# A fitted model's guesses for real and hypothetical materials (not simulated directly)

* Cs3TaTe4 [#62], (100) facet: ML-r2SCAN+rVV10 specific surface energy 0.23 J m-2
* NaTe2Y [#156], temperature: 300: ML-r²SCAN average LTC at 300 K excluding isotope scattering, from r2SCAN Boltzmann transport calculations 1.99 W/(m K)
* TiN(100) [Fm-3m] contact on YNbO4(010) [C2/c]: ML-r2SCAN+rVV10 with HSE06 band edges (remark: this method failed a lab check) Schottky barrier to the conduction band 0.35 eV
* Al(111)–Y2SiO5(−111) interface: ML-r2SCAN+rVV10 with HSE06 band edges Schottky barrier to the conduction band 2.18 eV
* Sm2O2Se(01-11) [P-3m1] grown on BaMg2As2(0001) [P-3m1]: ML-r2SCAN+rVV10 (remark: this method failed a lab check) work of separation (WoS) 0.92 J m-2
* Mg8IrAg2 [Immm], (010) surface: ML-r²SCAN specific surface energy 0.90 J m-2
* Al0.75Ga0.25As/AlAs0.75P0.25 interface, (001) orientation, at the in-plane lattice constant of GaAs: ML-HSE06 with spin–orbit coupling (remark: this method failed a lab check) conduction band offset ΔEc (positive if lower in the first layer) -0.26 eV
* SrMn3Fe3B6 [Pmm2]: ML-r²SCAN incompressibility 147 GPa
* I4/mcm TlInSe2(100) on P4mm BaNbO3(100): ML-r2SCAN+rVV10 with HSE06 band edges valence band offset ΔEv (positive if lower in the substrate) -0.27 eV
* monolayer PbI2 on Cr(100): ML-r2SCAN+rVV10 Wad (unrelaxed) 2.89 J m-2
* GdNiZr [#62]: ML-r²SCAN shear modulus of elasticity 30.3 GPa
* InRb5Se4 [#11], (001) facet: ML-r2SCAN+rVV10 IP 3.39 eV
* Ba4Mo3S7 [#225], (111) facet: ML-r²SCAN IP 2.94 eV
* Na2O6Pt2Zn [#12]: ML-HSE predicted bandgap 3.63 eV
* melt-quenched amorphous Si25.3La8Ti1.4O65.3: ML-r2SCAN+rVV10 (remark: a learned potential made the glass) energy of formation from the elements -3.18 eV atom⁻¹
* Sc3In on InGaAs2(110): ML-r²SCAN γ_int -1.53 J m-2
* largely disordered Tl3Ir/a-HfO2: ML-r²SCAN (remark: a learned potential made the glass; this method failed a lab check) effective work function of the metal on the dielectric 3.98 eV
* amorphous As19Si6S44Te31: ML-r2SCAN+D3 (remark: a learned potential made the glass) form. energy -0.09 eV atom⁻¹
* Al5Co5Ga4Rh4 [#125], (110) facet: ML-r²SCAN work function φ 4.71 eV
* BaPt2In [P63/mmc]: ML-r²SCAN electrical resistivity at 300 K 19.0 μΩ-cm
* Ca3Fe4Mo5O20 [#146]: ML-HSE predicted bandgap 1.04 eV
* B4NbSc2 [#44]: ML-r2SCAN+rVV10 shear modulus of elasticity 174 GPa
* O12PtRa4Zr3 [#2]: ML-r²SCAN incompressibility 150 GPa
* Tc(10-10) [P6_3/mmc] grown on Pt2Si(101) [I4/mmm]: ML-r2SCAN+rVV10 (remark: this method failed a lab check) work of separation (WoS) 3.65 J m-2